Neural-network predictions (not calculations):

compound, space group, functional, predicted lowest direct energy gap with spin–orbit effects [eV]
triclinic GePb4Se6S, "P-1, triclinic", ML-r2SCAN+rVV10, 1.14